Machine-learning estimates, not calculations

1. P63/mmc Ti3AlC2(0001) on Fm-3m Rb2S(110): surrogate r2SCAN+rVV10 (remark: this method failed a lab check: work of separation) work of separation (WoS) 1.11 J/m²
2. FeRh(100) [Pm-3m]/Pt2Ge3(100) [Pnma]: surrogate r2SCAN+rVV10 work of separation (WoS) 3.49 J/m²
3. R-3c Ni3C(01-12) on Pmmn Cu3Al(100): surrogate r2SCAN+rVV10 work of separation (WoS) 4.02 J/m²
4. LuS(100) [Fm-3m]/Li2PdO2(001) [Immm]: surrogate r2SCAN+rVV10 (remark: this method failed a lab check: work of separation) work of separation (WoS) 2.04 J/m²
5. Ni(111) on MgWO4(010) (wolframite structure): surrogate r2SCAN+rVV10 (remark: this method failed a lab check: a work of adhesion's change between two substrates) interfacial cleavage energy 0.89 J/m²
6. Zn(0001)–MoN-terminated MoN(11−20) (δ-MoN structure) interface: surrogate r2SCAN+rVV10 (remark: this method has passed no lab check, and failed one on pairs that react) interfacial cleavage energy 2.08 J/m²
7. Ni(111) [Fm-3m]/AgAlO2(11-20) [P6_3/mmc]: surrogate r2SCAN+rVV10 (remark: this method failed a lab check: work of separation) work of separation (WoS) 1.74 J/m²
8. TiSi2(001) [Cmcm]/MgF2(110) [P4_2/mnm]: surrogate r2SCAN+rVV10 (remark: this method failed a lab check: work of separation) work of separation (WoS) 0.47 J/m²
9. TaP(101) [I4_1md]/Cu2ZnSiTe4(001) [I-42m]: surrogate r2SCAN+rVV10 (remark: this method failed a lab check: work of separation) work of separation (WoS) 1.27 J/m²
10. Pd(100) [Fm-3m]/ScAlO3(100) [Pnma]: surrogate r2SCAN+rVV10 (remark: this method failed a lab check: work of separation) work of separation (WoS) 1.51 J/m²
11. Zr5Si3(0001) [P6_3/mcm]/Nb(110) [Im-3m]: surrogate r2SCAN+rVV10 work of separation (WoS) 3.99 J/m²
12. Mo(100) [Im-3m]/Ta4N5(001) [I4/m]: surrogate r2SCAN+rVV10 work of separation (WoS) 5.53 J/m²
13. Nb3Au(100) [Pm-3n]/AlGaN2(100) [Pmc2_1] [wurtzite (11-20)]: surrogate r2SCAN+rVV10 (remark: this method failed a lab check: work of separation) work of separation (WoS) 3.38 J/m²
14. P41212 TeO2(100) on Pnma BaCl2(001): surrogate r2SCAN+rVV10 work of separation (WoS) 0.74 J/m²
15. RbNdSe2(0001) [R-3m]/Ba2Bi2O5(10-1) [P2_1/c]: surrogate r2SCAN+rVV10 work of separation (WoS) 0.66 J/m²
16. WN(10-10) [P-6m2]/SnO2(100) [P4_2/mnm]: surrogate r2SCAN+rVV10 (remark: this method failed a lab check: work of separation) work of separation (WoS) 0.6 J/m²